Surrogate-model predictions

AlAs in F4̄3m, Gaᵢ migration, zinc-blende, q=+1 by ML-predicted DFT-HSE06 → migration barrier 1.18 eV
LaAlO3 in R-3c, N migration by the interstitial mechanism, rhombohedral, charge +3 by ML-estimated DFT-r2SCAN → migration barrier 1.02 eV
BeO in P6₃mc, migration of the C_{O}–Va_{O} pair, wurtzite, q=0 by ML-predicted DFT-r2SCAN → migration barrier 3.1 eV
TiN in Fm-3m, Ag migration by the vacancy mechanism, rock-salt, on N's site, paired with a vacancy of N by estimated DFT-r2SCAN → migration barrier 3.46 eV